We used a machine-learned model to estimate what the named method would give for every value below; these are not calculations or measurements. Some random noise has been added.

ML-predicted HSE06 puts the binding energy (positive if they attract) (between neutral defects) for the complex formed by substitutional selenium and a copper interstitial defect in diamond-cubic germanium at about 0.35 eV.
In the ML-predicted HSE06 description of Ru on Ge's site next to interstitial vanadium in zinc-blende SiGe (F-43m, an ordered alloy), the binding energy (positive if they attract) (between neutral defects) is 1.9 eV.
Density functional theory with ML-predicted HSE06 puts the pairing energy (positive if bound) for neutral defects for Mn on Si's site next to Sb on Si's site in diamond cubic Si (Fd-3m) at about 1.39 eV.
In this work, the interstitial trapping energy for Sc at an interstitial site attached to the Mg4V complex in diamond cubic Si (Fd-3m) (remark: all defects neutral) at the ML-predicted HSE06 level is 2.4 eV.
